Rough figures, taken from calculations and perturbed at random

{"formula": "o-HfO2", "sg": "Pca21, No. 29", "case": "Sr substitutional on Hf", "xc": "approximate HSE06", "remark": "the host may rearrange around Sr_Hf(+1)", "donor level (0/+1) above E_v [eV]": 0.61}